Learned estimates of DFT results for possibly hypothetical materials (not simulated directly).

Ba$_9$In$_4$N (space group #87) by ML-r2SCAN → estimated band gap 0.00 eV
Nb$_2$BAs (space group #194), (10-13) facet by ML-PBEsol → work function 4.02 eV
Nd$_4$CdS$_3$ (space group #65) by ML-r²SCAN+rVV10 (remark: 4f levels left out) → estimated band gap 0.00 eV
Be$_3$SiAs$_2$Se$_2$ (space group #115) by ML-r²SCAN+rVV10 → bulk modulus 85 GPa
indium(I) iodide (001) (Cmcm) on zinc oxide (10-10) (P6$_3$mc) by ML-r²SCAN+rVV10 (remark: this method failed a lab check) → work of separation 0.76 J/m²
LaAsTe(001) (Pnma)/MgPdF$_6$(01-12) (R-3) heterojunction by ML-r²SCAN+rVV10 with HSE06 band edges → valence offset (film less substrate) 3.59 eV
DyHfNb$_4$AlGe$_4$ (space group #119) by ML-r2SCAN → formation energy -0.66 eV/atom
NbCr$_3$In$_2$Pt$_{13}$ (space group #123) by ML-r2SCAN → formation energy -0.51 eV/atom
Ca$_{21}$Zr$_6$N$_{26}$ (space group #166) by ML-r2SCAN → estimated band gap 0.03 eV
Bi4SiO8 (space group C2/m), interstitial H, in the growth that favours it most by ML-r²SCAN with HSE06 band edges (remark: further charges may be stable) → formation energy with Fermi level in mid gap 0.21 eV
Sr5Bi6O14 (space group P21/c), V on Bi's site by an ML model of the study of a defect (r²SCAN, against HSE06's band edges) (remark: further charges may be stable) → defect's formation energy in mid-gap, under the growth that favours it 1.39 eV
non-crystalline Si$_{0.57}$Y$_{0.29}$La$_{0.14}$O$_{0.93}$N$_{0.57}$ by ML-r2SCAN (remark: a learned potential made the glass) → formation energy -2.55 eV/atom